Estimated by a model fitted to DFT

## orthorhombic PdGe (111)/orthorhombic PdSi (111) stack
ML-predicted r2SCAN+rVV10 results
ideal work of separation (W_sep): 2.5 J m⁻²

## trigonal Ag2F (10-10)/cubic BeS (110) stack
ML-predicted r2SCAN+rVV10 results
remark: this method failed a lab check: work of separation
ideal work of separation (W_sep): 1.1 J m⁻²

## P-4m2 AlGaAs2(100) [zincblende (110)] on Fddd Ag2SO4(011)
ML-predicted r2SCAN+rVV10 results
ideal work of separation (W_sep): 1.6 J m⁻²

## hexagonal Ru (0001)/monoclinic CuAl (10-1) stack
ML-predicted r2SCAN+rVV10 results
ideal work of separation (W_sep): 4.1 J m⁻²